Surrogate-model predictions

Q: What does ML-predicted HSE06 give for the complex formed by a Zn atom occupying an Al lattice site and the O self-interstitial (Zn$_{\mathrm{Al}}$–O$_{\mathrm{i}}$) in α-Al$_{2}$O$_{3}$?
A: The pair binding energy (energy released on pairing) for Zn$_{\mathrm{Al}}$′ + O$_{\mathrm{i}}^{•}$ -> (Zn$_{\mathrm{Al}}$–O$_{\mathrm{i}}$)$^{×}$ is 0.95 eV.

Q: What does ML-estimated HSE06 give for Sn on Al's site next to interstitial O in wurtzite AlN [P63mc]?
A: The pair binding energy (energy released on pairing) for Sn$_{\mathrm{Al}}^{•}$ + O$_{\mathrm{i}}^{×}$ -> (Sn$_{\mathrm{Al}}$–O$_{\mathrm{i}}$)$^{•}$ is -0.02 eV.

Task: estimate the ML-estimated HSE06 result for the complex formed by an O-site vacancy and C in an interstitial position (V$_{\mathrm{O}}$–C$_{\mathrm{i}}$) in α-quartz SiO$_{2}$ (remark: shallow levels aren't counted).
Answer: E(2+/1+) - E$_{VBM}$ 2.38 eV

Task: estimate the surrogate HSE06 result for the complex formed by a Be atom occupying a C lattice site and F in an interstitial position (Be$_{\mathrm{C}}$–F$_{\mathrm{i}}$) in 4H-SiC.
Answer: pair binding energy (energy released on pairing) for neutral defects 4.06 eV

Q: What does ML-HSE06 give for Ag on Zn's site next to Te on O's site in wurtzite ZnO [P63mc]?
A: The pair binding energy (energy released on pairing) for Ag$_{\mathrm{Zn}}^{×}$ + Te$_{\mathrm{O}}^{×}$ -> (Ag$_{\mathrm{Zn}}$–Te$_{\mathrm{O}}$)$^{×}$ is 0.77 eV.

Task: estimate the surrogate HSE06 result for the complex formed by a Cl atom occupying a S lattice site and a Sc atom occupying a W lattice site (ClS–ScW) in 2H-WS$_{2}$.
Answer: pair binding energy (energy released on pairing) for E$_{F}$ at the VBM 1.11 eV

Task: estimate the ML-predicted HSE06 result for Co migration by the interstitial mechanism in LaAlO3 [R-3c] (rhombohedral, charge +2).
Answer: migration barrier 2.16 eV

Q: What does estimated HSE06 give for S on O's site next to interstitial Cr in β-Ga2O3 [C2/m]?
A: The pair binding energy (energy released on pairing) for S$_{\mathrm{O}}^{×}$ + Cr$_{\mathrm{i}}^{••}$ -> (S$_{\mathrm{O}}$–Cr$_{\mathrm{i}}$)$^{••}$ is 0.03 eV.

Q: What does ML-estimated HSE06 give for a vacancy of Si next to interstitial Mn in diamond cubic Si [Fd-3m] (remark: shallow levels aren't counted)?
A: The E$_{CBM}$ - E(1+/0) is 0.78 eV.

Task: estimate the ML-predicted HSE06 result for the complex formed by a Ba atom occupying a Zr lattice site and a Si atom occupying a Zr lattice site (BaZr–SiZr) in monoclinic ZrO$_{2}$ [P2$_{1}$/c, No. 14].
Answer: pair binding energy (energy released on pairing) for Ba$_{\mathrm{Zr}}^{×}$ + Si$_{\mathrm{Zr}}^{•}$ -> (Ba$_{\mathrm{Zr}}$–Si$_{\mathrm{Zr}}$)$^{•}$ 1.65 eV

Task: estimate the ML-predicted HSE06 result for As interstitial migration in zinc-blende ZnS (neutral).
Answer: migration barrier 0.74 eV

Task: estimate the estimated HSE06 result for interstitial Ga next to interstitial Ni in wurtzite GaN [P63mc] (remark: shallow levels aren't counted).
Answer: E$_{CBM}$ - E(1+/0) 0.09 eV